crystal & symmetry & system & functional & remark & charge-state transition level (0/−1) referenced to the VBM [eV] \\
\hline
MgBaO2 & No. 63 & lithium substituting for magnesium & ML-DD-RSH-CAM & further charges may be stable & 2.02 \\
BeAg2GeS4 & No. 82 & nitrogen substituting for sulfur & ML-r2SCAN with HSE06 band edges & further charges may be stable & 0.57 \\
ordered In0.75Al0.25As & No. 215 & magnesium substituting for indium & ML-HSE06 hybrid DFT & further charges may be stable & 0.04 \\
Ga2Se3 & Cc & In on Ga's site & ML-DD-RSH-CAM & further charges may be stable & 2.27 \\